ML-r2SCAN predicts that AgNdGe2O6 in Pmn21, no. 31 has an elastic shear modulus of 91 GPa.

ML-r²SCAN+rVV10 predicts that In6Si2GeTe3 in Pm, no. 6 has an elastic shear modulus of 20.7 GPa.

ML-r2SCAN gives Ir7Ti4O6 in Im-3m, no. 229 an elastic shear modulus of 110 GPa.

ML-r²SCAN+rVV10 gives ordered In1.75Ga0.25Se5 in R3, no. 146 an elastic shear modulus of 12.2 GPa.